Approximate values from a learned model for materials that may not exist (not calculations)

When WCr$_3$ in Cmcm is calculated with ML-DFT-r2SCAN, the luminous transmittance of a 10 nm thick film is 10.9 %.

When Sr10Al6Ga9Ag5Pd20 in P3m1 is calculated with ML-DFT-r2SCAN (remark: probably metallic, and in good metals electrons carry most of the heat), the minimum lattice thermal conductivity is 0.584 W/m-K.

We ran ML-DFT-r2SCAN on the (110) AgBi$_3$O$_6$ surface in P2/m and found that its energy of occupied surface states above the valence band maximum is 0.282 eV.

We ran ML-DFT-r2SCAN on IrMoTa$_2$ in P4/mmm and found that its ε$_2$^inter(3 eV) is 22.8.

When Cr$_8$ThSiS$_{16}$ in P3m1 (at 300 K) is calculated with ML-DFT-r2SCAN, the thermal-conductivity-weighted median phonon group velocity is 2.82 km s⁻¹.

We ran ML-DFT-r2SCAN on Ni$_3$Co$_7$Al$_9$S in P4/mmm and found that its Young's modulus of elasticity is 230 GPa.

We ran ML-DFT-r2SCAN on SrAuIr in P-6m2 and found that its mean imaginary dielectric constant ε₂ due to interband transitions at wavelengths of 800 to 2500 nm is 11.5.

We ran ML-r2SCAN shifted to the HSE06 gap on VPtO4 in Amm2 and found that its refractive index n (λ = 589 nm) is 3.51.